compound & symmetry & theory & bulk resistivity × electron mean free path [×10⁻¹⁶ Ω m²] \\
\hline
Co$_{13}$S$_3$ & Fd$\bar{3}$m & ML-DFT-r2SCAN & 21 \\
SrLa$_4$SiPdRh$_3$ & C222 & ML-DFT-r2SCAN & 29 \\
PCo$_6$Ir & C2/m & ML-DFT-r2SCAN & 12 \\
Co$_3$Pd$_4$Pt$_4$ & Immm & ML-DFT-r2SCAN & 10 \\
LaIr$_2$Sn$_{10}$ & Cmcm & ML-DFT-r2SCAN & 32 \\
NbW$_2$Se$_4$S$_2$ & P3m1 & ML-r2SCAN+rVV10 & 95 \\
Ba4Sr14Mg12Zr15 & Immm & ML-DFT-r2SCAN & 49 \\
CrCoRuW & R-3m & ML-DFT-r2SCAN & 16 \\
ordered Zn$_{0.5}$Mg$_{2.5}$Pd & Immm & ML-DFT-r2SCAN & 12 \\
YScZnPd$_3$ & P6$_3$/mmc & ML-DFT-r2SCAN & 13 \\
Si2Ni19As3Pt15 & Cmme & ML-DFT-r2SCAN & 16 \\
CaMgNi$_2$Ge$_2$ & P$\bar{3}$m1 & ML-DFT-r2SCAN & 13 \\